Surrogate-model predictions

β-Ga2O3, vacancy of O next to interstitial C | ML-HSE06 | complex binding energy with E_F at the conduction band's bottom: 1.09 eV